At the ML-DFT (r2SCAN) level, ScY₂Rb₃O₆ (C2/m, monoclinic) shows a volume of 16.1 Å³/atom.
According to ML-DFT (r2SCAN), Ru₂Y₇Te₂ (Imm2, orthorhombic) has a volume of 27.0 Å³/atom.